Machine-learning estimates, not calculations

With ML-predicted r²SCAN+rVV10, we obtain for a tetragonal chromium dioxide (100)/trigonal palladium thiophosphate (0001) stack (remark: this method failed a lab check: work of separation) a work of separation of 0.45 J/m². Calculations on a cubic lithium(100)/tetragonal Ta₂Se(001) stack with ML-predicted r²SCAN+rVV10 yield a work of separation of 1.04 J/m². Calculations on a cubic gallium arsenide (110)/monoclinic lanthanum tantalate (001) stack with ML-predicted r²SCAN+rVV10 yield a work of separation of 0.73 J/m². Calculations on a cubic potassium(110)/hexagonal osmium(101̄1) stack with ML-predicted r²SCAN+rVV10 yield a work of separation of 1.47 J/m².